The following values are all machine-learning estimates of the named functional's results, rather than calculations or measurements. Some random noise has been added.

The separation energy per unit area (after relaxation, impurity kept on the side that minimizes the energy) obtained with ML-r2SCAN+rVV10 for the Mo(110)-on-anti-anatase-type Mo2N(001) interface carrying 13.9 atoms of Mg per square nanometre (remark: this method has passed no lab check, and failed one on pairs that react) is 3.00 J/m².
Within ML-r2SCAN, the segregation energy (final minus initial energy as the dopant leaves the semiconductor interior for the best interface site) for Mg substituting for Ge where In (body-centred tetragonal) meets Ge(110) (remark: an idealized interface) comes to about -1.1 eV.
In the case of a single Zn atom replacing Ge adjacent to Ta occupying one Ge site in SiGe, ordered as zinc blende (the real alloy is random), the defect binding energy (pair and separate parts all uncharged, positive means bound) from ML-HSE06 is 1.6 eV.
For reference, the ML-HSE06 defect-defect binding energy for the V_Ge defect in the first coordination shell of a single C interstitial in SiGe, ordered as zinc blende (the real alloy is random) (remark: all defects neutral) is about 3.3 eV.
Applied to the O_i defect next to a single Au interstitial in SiGe, ML-HSE06 gives the neutral binding energy (referenced to the two isolated neutral defects, positive if pairing is favoured) as about 1.03 eV.
As for the Ba-on-La substitution in the first coordination shell of the Ge-on-La substitution in La2O3, the pair stabilization energy (energy saved by combining two neutral defects into a neutral complex) with ML-HSE06 comes out at 4.3 eV.
If ML-r2SCAN is used for the Au(111)/monoclinic tungsten trioxide-type WO3(001) interface with 0.60 ML of F (remark: not checked against measurements), the resulting separation energy per unit area (after relaxation, impurity kept on the side that minimizes the energy) is about 0.3 J/m2.
Modelling one Te atom in place of a host Si atom in the interfacial region of Gd3Si5/SiGe(110) (remark: an idealized interface) with ML-r2SCAN, one finds that the dopant segregation energy (best interface site relative to the semiconductor interior, negative if the interface is preferred) is about -3.5 eV.
The table lists the ML-HSE06 pair binding energy for a single Mg atom replacing Al paired with the Ti_i defect at nearest-neighbour distance in rhombohedral LaAlO3 (remark: all defects neutral) as about 5.2 eV.
ML-r2SCAN work of separation after relaxation for the Ir(111)/MoB2(01-12) (rhombohedral MoB2 structure) interface after the addition of 0.57 ML of O (remark: not checked against measurements): 0.7 J/m².
The short answer is that the ML-HSE06 pair binding energy (energy of the isolated neutral defects minus that of the neutral pair) for one Bi atom in place of a host Te atom paired with the O_Te substitutional defect at nearest-neighbour distance in ZnTe (F-43m) is about 0.2 eV.
ML-r2SCAN | the HfSi (FeB type)/SiGe(001) heterointerface hosting the N-on-Si substitution (remark: an idealized interface) | interfacial segregation energy | -3.9 eV
When a single Mn interstitial with a single Sb atom replacing Hf as its nearest neighbour in HfSiO4 (I41/amd) (remark: all defects neutral) is treated with ML-HSE06, the defect-pair binding energy is 1.5 eV.
For a defect pair in zircon, ZrSiO4 with the Cl_O substitutional defect next to the Ag interstitial, the pair dissociation energy (energy needed to split the neutral pair into isolated neutral defects) at the ML-HSE06 level of theory is -0.38 eV.
